{"compound": "BaNi2V2O8", "space_group": "R-3", "method": "ML-r2SCAN shifted to the HSE06 gap", "refractive index perpendicular to the c axis at 589 nm": 2.2}
{"compound": "Y2Ti3Rh4Au7", "space_group": "Pbam", "method": "ML-r²SCAN", "average interband ε₂ between 800 and 2500 nm": 37}
{"compound": "Tb3Ga8Co4Pd4", "space_group": "P1", "method": "ML-r²SCAN", "Im ε_inter at ħω = 5 eV": 8.5}
{"compound": "antimony triiodide (10-11) (R-3) on gallium oxide (01-12) (R-3c)", "method": "ML-r2SCAN+rVV10", "d_min (film–substrate) [Å]": 2.2}